Estimated by a model fitted to DFT

ML-r²SCAN+rVV10 predicts that SrF<sub>2</sub>(110) [Fm-3m] with a BaTiO<sub>3</sub>(11-20) [R3m] overlayer has a work of separation (WoS) of 0.91 J/m2.

ML-r²SCAN+rVV10 gives I41/amd Mg2NF(101) on Fm-3m PbS(111) a work of separation (WoS) of 0.46 J/m2.

ML-r²SCAN+rVV10 predicts that P63/mmc Ru(10-10) on Fdd2 Au2O3(110) (remark: this method failed a lab check: work of separation) has a work of separation (WoS) of 4.08 J/m2.

ML-r²SCAN+rVV10 predicts that Al<sub>2</sub>O<sub>3</sub>(0001) [R-3c] with an YP(100) [Fm-3m] overlayer (remark: this method failed a lab check: work of separation) has a work of separation (WoS) of 1.43 J/m2.

ML-r²SCAN+rVV10 gives C2/c SnNb2O6(100) on I-42d AgAlTe2(101) a work of separation (WoS) of 0.45 J/m2.

ML-r²SCAN+rVV10 predicts that Hf<sub>2</sub>Si(101) [I4/mcm] with a TiRu(110) [Pm-3m] overlayer has a work of separation (WoS) of 3.97 J/m2.

ML-r²SCAN+rVV10 gives a film of Au(001) on LaB<sub>6</sub>(111) (remark: this method has passed no lab check, and failed one on pairs that react) an interfacial cleavage energy of 1.78 J/m2.

ML-r²SCAN+rVV10 gives CrSi<sub>2</sub>(10-10) [P6<sub>2</sub>22] with a ZnRh<sub>2</sub>O<sub>4</sub>(110) [Fd-3m] overlayer a work of separation (WoS) of 4.31 J/m2.

ML-r²SCAN+rVV10 gives BaSrTi<sub>2</sub>O<sub>6</sub>(110) [I4mm] [perovskite (100)] with a Si<sub>3</sub>Ge(110) [P-4m2] [diamond structure (100)] overlayer a work of separation (WoS) of 1.86 J/m2.

ML-r²SCAN+rVV10 predicts that Sb<sub>2</sub>Se<sub>3</sub>(100) [Pnma] with a BaTiO<sub>3</sub>(010) [Amm2] overlayer has a work of separation (WoS) of 0.53 J/m2.

ML-r²SCAN+rVV10 gives SmRh(111) [Pm-3m] with a Rh(111) [Fm-3m] overlayer a work of separation (WoS) of 3.84 J/m2.

ML-r²SCAN+rVV10 gives Os(0001) on Si-ended CoSi(111) (FeSi structure) (remark: this method has passed no lab check, and failed one on pairs that react) an interfacial cleavage energy of 4.23 J/m2.

ML-r²SCAN+rVV10 predicts that NdHg(110) [Pm-3m] with a Ta(110) [Im-3m] overlayer has a work of separation (WoS) of 2.78 J/m2.

ML-r²SCAN+rVV10 gives SnSe(100) [Pnma] with a BaAg<sub>2</sub>(121) [Imma] overlayer (remark: this method failed a lab check: work of separation) a work of separation (WoS) of 0.9 J/m2.

ML-r²SCAN+rVV10 predicts that Ti(0001) [P6<sub>3</sub>/mmc] with an Ir(110) [Fm-3m] overlayer has a work of separation (WoS) of 6.8 J/m2.

ML-r²SCAN+rVV10 predicts that RuAl(110) [Pm-3m] with an YSe(100) [Fm-3m] overlayer has a work of separation (WoS) of 2.23 J/m2.